These calculated values have been blurred a little, so none is exact.

Approximate HSE06 hybrid DFT | substitutional Zn on Ge or Si sites at the Ge/Si0.25Ge0.75(001) interface (at a coverage of 1.59 × 10¹⁴ atoms cm⁻²) (remark: the alloy is an ordered stand-in) | E_seg (relative to bulk Si0.25Ge0.75) | -0.1 eV
In the approximate r2SCAN meta-GGA description of an interfacial Sn impurity occupying the Al, Ga or In site in the In0.5Al0.5As-on-In0.5Ga0.5As(001) heterostructure (at a coverage of 0.72 × 10¹⁴ atoms cm⁻²), the E_seg (relative to bulk In0.5Ga0.5As) is 0.0 eV.
The approximate HSE06 hybrid DFT E_seg (relative to bulk Al0.25Ga0.75As) for substitutional Bi on the As site at the Al0.25Ga0.75As/GaAs(001) interface (at a coverage of 1.56 × 10¹⁴ atoms cm⁻²) is -0.02 eV.
Checked the approximate r2SCAN meta-GGA E_seg (relative to bulk In0.5Al0.5As) for B substituting for Al or In at the In0.5Al0.5As/InP(001) interface (at a coverage of 0.72 × 10¹⁴ atoms cm⁻²) and got about -0.29 eV.
With exchange and correlation described by approximate r2SCAN meta-GGA, the E_seg (relative to bulk Al0.25Ga0.75N) for Cd substituting for Al or Ga at the Al0.25Ga0.75N/GaN(0001) interface (at a coverage of 2.85 × 10¹⁴ atoms cm⁻²) is about 0.0 eV.
With exchange and correlation described by approximate r2SCAN meta-GGA, the E_seg (relative to bulk Al0.5Ga0.5As) for Bi in place of As at the interface of Al0.5Ga0.5As on GaAs(001) (0.78×10¹⁴ per cm²) is -0.12 eV.
The table lists the approximate r2SCAN meta-GGA E_seg (relative to bulk Si0.25Ge0.75) for substitutional Sn on Ge or Si sites at the Ge/Si0.25Ge0.75(001) interface (at a coverage of 1.59 × 10¹⁴ atoms cm⁻²) (remark: the alloy is an ordered stand-in) as about -0.1 eV.
Based on approximate r2SCAN meta-GGA, the E(impurity at interface) − E(impurity in bulk Ge) for Ge on (110) Si with N substitution for either Ge or Si at the interface (at a coverage of 1.59 × 10¹⁴ atoms cm⁻²) (remark: another sort of site lies lower) is estimated at -0.53 eV.
Modelling Te in place of Ge or Si at the interface of Ge on Si(001) (1.69×10¹⁴ per cm²) with approximate HSE06 hybrid DFT, one finds that the E(impurity at interface) − E(impurity in bulk Ge) is about -0.1 eV.
For substitutional Sb on the N site at the In0.25Ga0.75N/GaN(0001) interface (at a coverage of 0.71 × 10¹⁴ atoms cm⁻²), approximate r2SCAN meta-GGA gives the E_seg (relative to bulk In0.25Ga0.75N) as -0.05 eV.
